Properties predicted by machine learning for known or invented materials (not first-principles results):

Compound, Symmetry, Theory, εs
CuYO4, "I41/a, tetragonal", "ML-r²SCAN+U, with HSE06's ε∞", 14.5
CdSrP2O7, "P-1, triclinic", ML-r2SCAN, 9.1
strontium thiocyanate, "C2/c, monoclinic", ML-r2SCAN, 6.42
MoTaRhO7, "P21, monoclinic", "ML-r²SCAN+U, with HSE06's ε∞", 27.3
CaIn2O4, P21/c, ML-r2SCAN, 18.7
Lu2Cs3I9, "P63/mmc, hexagonal", ML-r²SCAN and r²SCAN+rVV10, 7.1
Ra2CuAmO6, I4/mmm, ML-r²SCAN and HSE06, 19.9
Be7Si2O11, "P21, monoclinic", ML-r²SCAN and r²SCAN+rVV10, 6.21